Surrogate-model predictions

Within surrogate r2SCAN+rVV10, Ta2Se3(10-1) [P21/m] on a HfO2(100) [P42/nmc] substrate (remark: this method failed a lab check: work of separation) is found to have a work of separation of 0.85 J/m².
Pm-3m RuAl(100) on Pna21 ZnCl2(010) was studied in surrogate r2SCAN+rVV10 (remark: this method failed a lab check: work of separation), where its work of separation equals 1.75 J/m².
Within surrogate r2SCAN+rVV10, CuAu(101) deposited on NaF(110) (remark: this method failed a lab check: a work of adhesion's change between two substrates) is found to have a work of separation of 0.6 J/m².
YMg(100) [Pm-3m] on a Tc(0001) [P63/mmc] substrate was studied in surrogate r2SCAN+rVV10, where its work of separation equals 3.25 J/m².
Within surrogate r2SCAN+rVV10, AuSn4(010) [Ccce] on a SnO2(110) [P42/mnm] substrate (remark: this method failed a lab check: work of separation) is found to have a work of separation of 1.24 J/m².
Within surrogate r2SCAN+rVV10, ScNiSb(110) [F-43m] on a ZrSe3(001) [P21/m] substrate is found to have a work of separation of 1.09 J/m².
Within surrogate r2SCAN+rVV10, MnBi(10-10) [P63/mmc] on a BaMg2Bi2(0001) [P-3m1] substrate (remark: this method failed a lab check: work of separation) is found to have a work of separation of 0.64 J/m².
Pm-3m ZrRu(100) on Fd-3m Fe3O4(100) was studied in surrogate r2SCAN+rVV10, where its work of separation equals 3.61 J/m².
Within surrogate r2SCAN+rVV10, Os(0001) deposited on CdF2(111) (remark: this method failed a lab check: a work of adhesion's change between two substrates) is found to have a work of separation of 1.15 J/m².
Within surrogate r2SCAN+rVV10, Rb2Se3(010) [Cmc21] on an AlP(100) [F-43m] substrate is found to have a work of separation of 0.79 J/m².
Within surrogate r2SCAN+rVV10, ScAl3(110) [Pm-3m] on a PbZrO3(100) [Pbam] substrate (remark: this method failed a lab check: work of separation) is found to have a work of separation of 1.18 J/m².
Within surrogate r2SCAN+rVV10, MoSi2(001) [I4/mmm] on a CaF2(110) [Fm-3m] substrate (remark: this method failed a lab check: work of separation) is found to have a work of separation of 0.68 J/m².